Machine-learning estimates, not calculations

## α-Pt2Si (101) grown on monoclinic LaNbO4 (110)
ML-r2SCAN+rVV10 results
remark: this method failed a lab check: work of separation
work of separation per unit area: 0.93 J m⁻²